AlCaSe2 [Cm, no. 8] | ML-r²SCAN+rVV10 | valence-band hole effective mass 0.6 m0
Ni3Th4Li2N5 [Imm2, no. 44] | ML-r2SCAN | estimated energy band gap 0.0 eV
Mo(110) bonded to WO3(010) | ML-r²SCAN+rVV10 (remark: this method failed a lab check) | separation work 1.8 J m⁻²
Na12K6Sb3AsN2 [P3m1, no. 156], (01-13) slab | ML-r²SCAN+rVV10 | surface energy per unit area 0.3 J m⁻²